orthorhombic Ti6Al2NiRu7 in Pmmm / ML-DFT (PBEsol) / predicted E_g: 0.00 eV
Sc(HTeS3)2·H2S in P-1 / ML-DFT (r2SCAN) / predicted E_g: 0.88 eV
orthorhombic Ag4Se3F in Pmn2_1 / ML-DFT (r2SCAN) / predicted E_g: 0.00 eV
monoclinic Cd2Co2H3O8 in Cm / ML-r²SCANh / predicted E_g: 1.62 eV
monoclinic VMnSi4 in C2/m / ML-DFT (r2SCAN) / predicted E_g: 0.00 eV
cubic Ti7Mn6VRu2 in Im-3m / ML-DFT (r2SCAN) / predicted E_g: 0.00 eV
La4Sc6As2Pt6Br7 in P63/mmc / ML-DFT (r2SCAN) / predicted E_g: 0.00 eV
monoclinic FAsO2 in Cc / ML-DFT (r2SCAN) / predicted E_g: 2.65 eV
cubic Hf3Ag9SbP4 in Im-3m / ML-DFT (r2SCAN) / predicted E_g: 0.00 eV
orthorhombic Dy2Pt7In16 in Cmmm / ML-DFT (r2SCAN) (remark: 4f levels left out) / predicted E_g: 0.00 eV
orthorhombic Zn4Sc2O7 in Pnnm / ML-r²SCAN+U / predicted E_g: 2.44 eV
tetragonal RuRh6Zn in P4/mmm / ML-DFT (r2SCAN) / predicted E_g: 0.00 eV
cubic Er4PdHg in F-43m / ML-DFT (r2SCAN) (remark: 4f levels left out) / predicted E_g: 0.00 eV
orthorhombic Sr2PdAuSi2 in Ibam / ML-DFT (r2SCAN) / predicted E_g: 0.00 eV
cubic Ag2Rh in Im-3m / ML-DFT (r2SCAN) / predicted E_g: 0.00 eV
cubic Ni5AlSe8 in F-43m / ML-DFT (r2SCAN) / predicted E_g: 0.00 eV
tetragonal In3Sn4 in I4/mmm / ML-DFT (r2SCAN) / predicted E_g: 0.00 eV
Pb3TaO6 in P1 / ML-r²SCAN+U / predicted E_g: 1.20 eV
monoclinic TlBaHfIO6 in Cm / ML-DFT (r2SCAN) / predicted E_g: 2.56 eV
monoclinic RhIrS2Se2 in P2_1 / ML-DFT (r2SCAN) / predicted E_g: 0.34 eV
tetragonal MnCuZn2 in P4/mmm / ML-DFT (r2SCAN) / predicted E_g: 0.00 eV
triclinic Ba2SnSiP4 in P-1 / ML-TASK / predicted E_g: 1.68 eV
monoclinic AlZn3Rh8Au4 in P2_1/m / ML-DFT (r2SCAN) / predicted E_g: 0.00 eV
cubic W3Sb in Pm-3n / ML-DFT (r2SCAN) / predicted E_g: 0.00 eV